Machine-learning estimates, not calculations

LaCuO$_3$ (01-12) on LaRhO$_3$ (100) was studied in estimated r²SCAN+rVV10 (remark: this method failed a lab check: work of separation), where its work of separation per unit area equals 2.31 J m-2.

Fe (110) on Mo$_3$Al$_2$C (110) was studied in estimated r²SCAN+rVV10, where its work of separation per unit area equals 4.08 J m-2.

Within estimated r²SCAN+rVV10, TiB$_2$ (10-11) on rhombohedral Ga$_2$O$_3$ (0001) (remark: this method failed a lab check: work of separation) is found to have a work of separation per unit area of 1.81 J m-2.

MgAu (111) on PtTe$_2$ (0001) was studied in estimated r²SCAN+rVV10, where its work of separation per unit area equals 0.94 J m-2.

LaSn$_3$ (100) on YNiBi (100) was studied in estimated r²SCAN+rVV10 (remark: this method failed a lab check: work of separation), where its work of separation per unit area equals 2.12 J m-2.

TlBr (110) on SiC (100) [F-43m] was studied in estimated r²SCAN+rVV10, where its work of separation per unit area equals 1.27 J m-2.

Within estimated r²SCAN+rVV10, SbI$_3$ (0001) on TlSbTe$_2$ (0001) is found to have a work of separation per unit area of 0.24 J m-2.

a film of Ta (110) on corundum-type Ga$_2$O$_3$ (0001) was studied in estimated r²SCAN+rVV10 (remark: this method failed a lab check: a work of adhesion's change between two substrates), where its interface separation energy equals 1.93 J m-2.

NiTe$_2$ (0001) on Ca$_3$SiO (110) was studied in estimated r²SCAN+rVV10 (remark: this method failed a lab check: work of separation), where its work of separation per unit area equals 1.51 J m-2.

Within estimated r²SCAN+rVV10, P21/m TaSe3(10-2) on Pm-3m YbHg(110) is found to have a work of separation per unit area of 1.71 J m-2.

Within estimated r²SCAN+rVV10, YGe$_3$ (010) on NaF (100) (remark: this method failed a lab check: work of separation) is found to have a work of separation per unit area of 0.57 J m-2.

I-42m Cu2CdSnS4(001) on Pm-3m SrTiO3(100) was studied in estimated r²SCAN+rVV10, where its work of separation per unit area equals 0.83 J m-2.

Within estimated r²SCAN+rVV10, FePt (100) on TiSe$_2$ (0001) is found to have a work of separation per unit area of 1.54 J m-2.

a film of Pd (001) on RhSi (110) was studied in estimated r²SCAN+rVV10 (remark: this method has passed no lab check, and failed one on pairs that react), where its interface separation energy equals 3.84 J m-2.

Within estimated r²SCAN+rVV10, a film of V (110) on TiAl-terminated Ti$_3$AlN (111) (remark: this method has passed no lab check, and failed one on pairs that react) is found to have an interface separation energy of 4.95 J m-2.

a film of Be (0001) on rock salt-type TaN (110) was studied in estimated r²SCAN+rVV10 (remark: this method has passed no lab check, and failed one on pairs that react), where its interface separation energy equals 3.25 J m-2.